## Rh3B [Cmcm], B migration by the vacancy mechanism, path: the easiest
ML-r2SCAN on a learned potential's paths results
barrier height for migration: 1.50 eV

## Zr3CrTe8 [R-3m]
ML-r2SCAN+rVV10 results
plasma energy: 2.41 eV

## BaCaTe2 [C2/m], neutral missing Ba atom (VBa), Ba-rich
ML-r2SCAN+rVV10 results
formation energy E_f: 6.36 eV

## HfO2/Ni3Be interface, interfacial oxygen 2 nm⁻²
ML-DFT (r2SCAN) results
remark: a learned potential made the glass
unrelaxed work of adhesion: 2.85 J/m²